Surrogate-model predictions for possibly hypothetical materials.

ML-HSE06+SOC run on GaAs0.0625P0.75Sb0.1875/InxGa1−xAs (x = 0.0625) heterojunction grown on AlP0.8125Sb0.1875(001) (remark: this method failed a lab check) finished: conduction-band edge of In0.0625Ga0.9375As above that of GaAs0.0625P0.75Sb0.1875 = -0.3 eV
ML-HSE06+SOC run on InxGa1−xAs (x = 0.8125)/Al0.5625Ga0.4375As0.25Sb0.75 heterojunction grown on Al0.125Ga0.875As(001) (remark: this method failed a lab check) finished: conduction-band edge of Al0.5625Ga0.4375As0.25Sb0.75 above that of In0.8125Ga0.1875As = 0.7 eV